## Cs2 Se4 Zn1 Zr1 (Fddd)
ML-DFT (r2SCAN) results
shear modulus: 6.2 GPa

## N64 Ta63 W1 (Fmmm)
ML-DFT (r2SCAN) results
formation energy: -1.11 eV per atom

## V2AlC/Si(100), with segregated Ge
ML-DFT (r2SCAN) results
interface energy: 0.85 J/m²

## Al6 Li1 Rb1 Se12 U1 (Cmcm)
ML-r2SCAN+rVV10 results
mean electron effective mass: 14.6 electron masses

## In4 Pt1(231) surface (I4/m)
ML-DFT (r2SCAN) results
work function: 4.08 eV

## C5 Ca1 Ce2 P1 (I4/mcm)
ML-DFT (r2SCAN) results
predicted band gap: 0.00 eV

## RhSn/ZnS(110)
ML-DFT (r2SCAN) results
interface energy: 1.20 J/m²

## B1 Cd2 Si1 (P21/m)
ML-DFT (r2SCAN) results
formation energy: 0.10 eV per atom

## Pd/diamond(110)
ML-DFT (r2SCAN) results
interface energy: 3.78 J/m²

## O2 Sn1 Ti1 (P-1)
ML-r2SCAN+U results
shear modulus: 43.2 GPa

## Co1 Mn3 Zn17 (P2221)
ML-DFT (r2SCAN) results
plasma frequency: 3.15 eV

## glassy Te48Ag33Ge19
ML-DFT (r2SCAN) results
remark: a learned potential made the glass
static dielectric constant: 26.3